Output of a DFT surrogate (not simulated directly):

C$_{10}$H$_{10}$Cl$_{6}$N$_{2}$O$_{2}$U in P$\bar{1}$, triclinic
functional: ML-r2SCAN + SOC
coefficient α of the linear-in-k spin splitting in the conduction band: 0.000 eV Å

SrNaSCl in R$\bar{3}$m, rhombohedral
functional: ML-r2SCAN + SOC
coefficient α of the linear-in-k spin splitting in the conduction band: 0.000 eV Å

Sr6ZrSe8 in Fm-3m
functional: ML-r2SCAN + SOC
coefficient α of the linear-in-k spin splitting in the conduction band: 0.000 eV Å

Ag3TeI in R3
functional: ML-r2SCAN + SOC
coefficient α of the linear-in-k spin splitting in the conduction band: 0.375 eV Å

C$_{5}$H$_{14}$AsNO$_{4}$ in P2$_{1}$, monoclinic
functional: ML-r2SCAN + SOC
coefficient α of the linear-in-k spin splitting in the conduction band: 0.057 eV Å

Hf$_{2}$Pd$_{2}$GaBi in I$\bar{4}$2d, tetragonal
functional: ML-r2SCAN + SOC
coefficient α of the linear-in-k spin splitting in the conduction band: 0.269 eV Å

Y$_{2}$MgPdO$_{6}$ in R$\bar{3}$, rhombohedral
functional: ML-r2SCAN + SOC
coefficient α of the linear-in-k spin splitting in the conduction band: 0.000 eV Å

PbHfI$_{6}$ in P$\bar{3}$1c, trigonal
functional: ML-r2SCAN + SOC
coefficient α of the linear-in-k spin splitting in the conduction band: 0.000 eV Å

cubic Cs2AgGaF6 in No. 225
functional: ML-r2SCAN + SOC
coefficient α of the linear-in-k spin splitting in the conduction band: 0.000 eV Å

Ba3Li2AlSiAs5 in Cmce
functional: ML-r2SCAN + SOC
coefficient α of the linear-in-k spin splitting in the conduction band: 0.000 eV Å

MgZrAs$_{2}$Se$_{6}$ in P1, triclinic
functional: ML-r2SCAN + SOC
coefficient α of the linear-in-k spin splitting in the conduction band: 0.186 eV Å

NaBe$_{3}$(HAsO$_{4}$)$_{2}$(AsO$_{4}$) in C2/c, monoclinic
functional: ML-r2SCAN + SOC
coefficient α of the linear-in-k spin splitting in the conduction band: 0.000 eV Å